Estimated by a model fitted to DFT

surrogate HSE06 predicts that the Cr_i defect and Li at a site normally held by Hf side by side in monoclinic HfO2 (P21/c) has a binding energy (attraction positive) for Li_Hf(-3) + Cr_i(+3) → Li_Hf–Cr_i(0) of 3.86 eV.
ML-estimated HSE06 gives the Na-on-Zn substitution as a nearest neighbour of Cl at a site normally held by S in zinc-blende ZnS a complex binding energy for total charge 0 of 0.87 eV.
surrogate HSE06 gives the O interstitial in the first coordination shell of In occupying one Ga site in zinc-blende GaAs a complex binding energy for total charge 0 of -0.05 eV.
ML-predicted HSE06 gives a complex of lanthanum substituting for cerium and a missing cerium atom in ceria (CeO2) a binding energy (attraction positive) for La_Ce(-1) + v_Ce(-4) → La_Ce–v_Ce(-5) of -0.18 eV.
ML-estimated HSE06 gives Zn at a site normally held by Ga directly beside Ge at a site normally held by Ga in monoclinic Ga2O3 a binding energy at E_F = the conduction band's bottom of 0.52 eV.
ML-predicted HSE06 gives Li on the Ga sublattice and substitutional Y on the Zn site on neighbouring sites in InGaZnO4 (P2/m) (an ordered alloy) (remark: shallow levels aren't counted) a ε(0/-1) referenced to the valence band edge of 0.79 eV.
ML-predicted HSE06 gives a Cu interstitial beside interstitial Co in diamond cubic Si (Fd-3m) a fixed-charge binding energy (q = 0) of 0.64 eV.
estimated HSE06 predicts that a complex of the In_Zr substitutional defect and Ni occupying one Zr site at nearest-neighbour separation in monoclinic ZrO2 has a binding energy of the pair in charge state -2 of 0.01 eV.
ML-estimated HSE06 gives the Zn interstitial and an interstitial Zn atom side by side in wurtzite ZnO a binding energy of the +2 complex of -0.53 eV.
surrogate HSE06 predicts that the first-neighbour pair formed by Ge at a site normally held by Ga and interstitial Mn in wurtzite GaN (remark: shallow levels aren't counted) has a +4/+3 level, VBM-referenced of 0.05 eV.
ML-HSE06 gives an interstitial Na atom directly beside an empty Si lattice site in alpha-quartz SiO2 (P3221) (remark: shallow levels aren't counted) a transition level above valence band (+1/0) of 2.14 eV.
ML-HSE06 gives a complex of an O atom occupying an Al site and a Cr interstitial in α-Al2O3 a binding energy (positive if they attract) (O_Al(0) + Cr_i(+2) → O_Al–Cr_i(+2)) of 2.29 eV.
estimated HSE06 gives the Be_i-H_i complex in 4H-SiC (P63mc) (remark: shallow levels aren't counted) a transition level below conduction band (+1/-1) of 0.29 eV.
ML-estimated r2SCAN predicts that B atom at an interstitial site with charge +1 in YOF (rhombohedral) has a migration barrier of 1.09 eV.
ML-predicted HSE06 predicts that the Na_In substitutional defect next to W substituting for In in CuAu-I ordered InGaAs2 (an ordered alloy) has a binding energy of the 0 complex of 1.12 eV.
ML-estimated r2SCAN predicts that the -4 state of vacancy-assisted Fe on Ge sites (with V_Ge) in GeO2 (P42/mnm) (rutile) has a migration energy of 2.64 eV.